Approximate values: calculated results with some random noise added.

In the case of a B–vacancy defect pair (BAl–VN) in w-aluminum nitride (remark: B_Al–v_N can rearrange into a lower defect), the binding energy (positive if they attract) (B_Al(0) + v_N(+3) → B_Al–v_N(+3)) from approximate r²SCAN is about 1.7 eV.
System: a C–In defect pair (CN–InGa) in wurtzite gallium(III) nitride (P6_3mc); functional: approximate HSE06; binding energy (positive if they attract) (C_N(-1) + In_Ga(0) → C_N–In_Ga(-1)): about 0.30 eV.
The approximate r²SCAN data give the binding energy (positive if they attract) (Mg_Hf(-2) + W_Hf(0) → Mg_Hf–W_Hf(-2)) for a Mg–W defect pair (MgHf–WHf) in monoclinic hafnia as about 0.12 eV.
Estimated binding energy (positive if they attract) (Al_Si(0) + C_Si(+1) → Al_Si–C_Si(+1)) for an Al–C defect pair (AlSi–CSi) in quartz (silicon dioxide) (P3_221) (approximate PBE0): 0.89 eV.
As for a Ge–F defect pair (Ge_Si–F_i) in 4H-silicon carbide, the binding energy (positive if they attract) (Fermi level at the valence band's top) with approximate HSE06 comes out at about 0.10 eV.
The value we adopt for the approximate HSE06 binding energy (positive if they attract) (Ga_Si(-1) + N_O(-1) → Ga_Si–N_O(-2)) of Ga on Si's site next to N on O's site in alpha-quartz SiO2 (P3221) is -1.5 eV.
Here the binding energy (positive if they attract) (In_Ga(0) + Mn_Ga(0) → In_Ga–Mn_Ga(0)) for In on Ga's site next to Mn on Ga's site in wurtzite GaN (P63mc) is given by approximate HSE06 as 0.27 eV.
Approximate r²SCAN predicts the binding energy (positive if they attract) (B_C(+1) + v_Si(0) → B_C–v_Si(+1)) for a B–vacancy defect pair (BC–VSi) in beta-silicon carbide (remark: B_C–v_Si(+1) can rearrange into a lower defect; v_Si can rearrange into a lower defect) to be 1.6 eV.
At the approximate PBE0 level, the binding energy (positive if they attract) (Ge_Ga(+1) + Ti_Ga(+1) → Ge_Ga–Ti_Ga(+2)) for Ge on Ga's site next to Ti on Ga's site in β-Ga2O3 (C2/m) is 0.03 eV.
In this work, the binding energy (positive if they attract) (Re_W(+1) + v_W(-1) → Re_W–v_W(0)) for a Re–vacancy defect pair (ReW–VW) in 2H-tungsten diselenide (remark: the donor level of Re_W is probably too deep) at the approximate r²SCAN level is about 0.5 eV.
The short answer is that the approximate HSE06 binding energy (positive if they attract) (Ga_Zr(-1) + Sr_Zr(0) → Ga_Zr–Sr_Zr(-1)) for a Ga–Sr defect pair (GaZr–SrZr) in monoclinic zirconium dioxide (remark: the host may rearrange around Ga_Zr–Sr_Zr(-1); the host may rearrange around Sr_Zr(0)) is 1.37 eV.
The entry for a Be–P defect pair (BeC–PC) in cubic diamond (carbon) records the approximate HSE06 binding energy (positive if they attract) (Fermi level at the valence band's top) as about 1.54 eV.
The approximate HSE06 functional places the binding energy (positive if they attract) (Fermi level at the conduction band's bottom) for a Te–vacancy defect pair (TeAs–VAs) in zincblende gallium(III) arsenide (F-43m) (remark: the host may rearrange around Te_As–v_As(0); Te_As–v_As can rearrange into a lower defect; v_As can rearrange into a lower defect) at about 0.7 eV.
As for Ta on Hf's site next to Y on Hf's site in HfO2 (Pca21), the binding energy (positive if they attract) (Ta_Hf(0) + Y_Hf(-1) → Ta_Hf–Y_Hf(-1)) with approximate HSE06 comes out at about 0.13 eV.
Within approximate HSE06, the binding energy (positive if they attract) (Fermi level at the conduction band's bottom) for B on Si's site next to interstitial F in zinc-blende SiGe (F-43m, an ordered alloy) (remark: B_Si–F_i can rearrange into a lower defect; B_Si(-1) can rearrange into a lower defect; F_i can rearrange into a lower defect) comes to about -0.50 eV.
For a vacancy of Si next to interstitial H in alpha-quartz SiO2 (P3221) (remark: v_Si–H_i(-3) may not be converged; the host may rearrange around v_Si(-2)), the approximate r²SCAN binding energy (positive if they attract) (v_Si(-2) + H_i(-1) → v_Si–H_i(-3)) is 6.08 eV.
As for a C–Hf defect pair (CO–HfGa) in monoclinic gallium(III) oxide, the binding energy (positive if they attract) (C_O(0) + Hf_Ga(+1) → C_O–Hf_Ga(+1)) with approximate r²SCAN comes out at about -0.38 eV.
